Properties predicted by machine learning for possibly hypothetical materials

| formula | symmetry | system | method | remark | result |
|---|---|---|---|---|---|
| Fm-3m Pt(111) on Fm-3m TiC(100) | - | - | ML-r2SCAN+rVV10 | this method failed a lab check | W_sep 3.43 J m⁻² |
| AsCsInPS7 | P2_1/m | S_i diffusion, path: the easiest | ML-r2SCAN on a learned potential's paths | - | migration barrier 0.64 eV |
| monoclinic ZrTe3(001) contact to orthorhombic CaSc2O4(001) | - | - | ML-r2SCAN+rVV10 with HSE06 band edges | this method failed a lab check | n-SBH 3.45 eV |
| monolayer ZrS3 on PdBi2 | - | - | ML-r2SCAN+rVV10 | - | unrelaxed work of adhesion 0.36 J m⁻² |
| amorphous Hf76La12Ti12 oxide | - | - | ML-r2SCAN+rVV10 | a learned potential made the glass | volumetric mass density 8.45 g/cm3 |
| Y0.9Ta0.1O1.6 on a 4H-SiC substrate | - | - | ML-r2SCAN with hybrid band edges | a learned potential made the glass; this method failed a lab check | conduction-band offset ΔEc (barrier for electrons) 0.03 eV |
| film of largely disordered LaSr on Al2O3, with 7 interfacial O atoms per nm² | - | - | ML-DFT (r2SCAN) | a learned potential made the glass | unrelaxed W_sep 2.76 J m⁻² |
| SeTe5Y4 | C2/m | Y_Se + Se_Y antisite pair, charge: 0 | ML-DFT (r2SCAN) | - | antisite pair formation energy (nearby sites) 5.28 eV |
| Rb4CdW2O6F6 | R-3m | - | ML-r2SCAN+rVV10 | - | directionally averaged lattice thermal conductivity κl at 300 K for a monoisotopic composition (Peierls–Boltzmann equation, r2SCAN) 0.91 W/m-K |
| Ag3FeO8V2 | C2/m | - | ML-hybrid DFT (HSE06) | - | high-frequency dielectric constant 4.99 |
| HgK2Se4Sn | I-42m | (001) surface | ML-DFT (r2SCAN) | - | surface energy σ 0.27 J m⁻² |
| CuNb2Sn3Ti3 | P6_3/mcm | (10-12) surface | ML-DFT (r2SCAN) | - | WF 4.23 eV |
| MgNi2O6Te | R3 | - | ML-DFT (r2SCAN) | - | formation enthalpy -1.59 eV per atom |
| CdGeSe3 | C222_1 | - | ML-r2SCAN+rVV10 | - | predicted band gap Eg 1.49 eV |
| Zr2Pd3Sn5 | Ibam | (101) surface | ML-DFT (r2SCAN) | - | NH3 adsorption energy (r2SCAN) -1.07 eV |
| GaN(0001) contacted by SrSi | - | - | ML-DFT (r2SCAN) | - | interfacial energy per unit area (γ_int) 1.01 J m⁻² |
| MgS1−xTex (x = 0.25)/AlP on a (110) InP substrate | - | - | ML-HSE06 with spin–orbit coupling | this method failed a lab check | valence band lineup (MgS0.75Te0.25 measured from AlP) -0.73 eV |
| Al4AuGe12P3Si12 | I4/mmm | - | ML-GW (G₀W₀@HSE06) | - | predicted band gap Eg 0.69 eV |
| amorphous Si79Al14Y7 oxynitride with 29% N | - | - | ML-hybrid DFT (HSE06) | a learned potential made the glass | predicted E_gap (incl. tail states) 4.69 eV |
| film of Be3Ti on Al2O3, with 7 interfacial O atoms per nm² | - | - | ML-DFT (r2SCAN) | a learned potential made the glass; this method failed a lab check | effective metal work function 3.90 eV |
| bilayer Cu3Te2O6I2 | - | - | ML-r2SCAN+rVV10 | this method failed a lab check | work of separation W_sep 0.266 J m⁻² |
| Fe solute in Al at 550 K | - | - | ML-DFT (r2SCAN) | - | Gibbs free energy of grain boundary segregation -0.35 eV |
| Si(100) contacted by Er5Si3, with segregated Li | - | - | ML-DFT (r2SCAN) | - | interfacial energy per unit area (γ_int) 0.49 J m⁻² |
| film of crystalline WN on HfSiO4, with 2 interfacial O atoms per nm² | - | - | ML-DFT (r2SCAN) | a learned potential made the glass | unrelaxed W_sep 2.04 J m⁻² |
| Ba3N2Sb2Sr3 | P6_3/mmc | K at the Ba position | ML-hybrid DFT (HSE06) | further charges may be stable | transition level ε(0/1−) measured from the VBM 0.00 eV |
| cubic Y2C3(110) on top of cubic SiGe(110) | - | - | ML-r2SCAN+rVV10 | this method failed a lab check | W_sep 2.46 J m⁻² |
| Ba3Rh8B6 | Fmmm | (115) surface | ML-DFT (r2SCAN) | - | WF 2.90 eV |
| TaNb6V16Ge | Imm2 | - | ML-DFT (r2SCAN) | - | K0 188 GPa |
| La2Pb3Sr3 | P6_3/mcm | (10-10) surface | ML-DFT (r2SCAN) | - | surface energy σ 0.67 J m⁻² |
| Ba3O9Pd2Y | P6_3/mmc | - | ML-DFT (r2SCAN) | - | formation enthalpy -2.19 eV per atom |
| Al0.1875Ga0.8125As0.25Sb0.75/ZnTe on a (001) GaSb substrate | - | - | ML-HSE06 with spin–orbit coupling | this method failed a lab check | conduction band lineup (ZnTe measured from Al0.1875Ga0.8125As0.25Sb0.75) 0.72 eV |
| Sn(100) bonded to CdF2(110) (fluorite structure) | - | - | ML-r2SCAN+rVV10 with HSE06 band edges | - | n-SBH 0.45 eV |